Estimated by a model fitted to DFT

θ-Al2O3, Mn interstitial carrying total charge +1
functional: surrogate r2SCAN
rate-limiting migration barrier: 0.37 eV

monoclinic HfO2, Al on Hf's site next to Te on O's site
functional: ML-estimated HSE06
complex binding energy with E_F at the host's own trapped hole's level: 3.2 eV

4H-SiC, Te on C's site next to a vacancy of C
functional: ML-predicted HSE06
remark: shallow levels aren't counted
ε(+3/+2) above the valence band maximum: 0.54 eV

monoclinic ZrO2, substitutional Ga on the Zr site directly beside the N_i defect
functional: estimated HSE06
binding energy (positive if they attract) (Ga_Zr(-1) + N_i(+1) → Ga_Zr–N_i(0)): 1.08 eV